Machine-learning estimates, not calculations

| crystal | method | W_sep [J m⁻²] |
|---|---|---|
| NbP(001) [I41md] covered by Co2MnGa(100) [Fm-3m] | surrogate r2SCAN+rVV10 | 4.8 |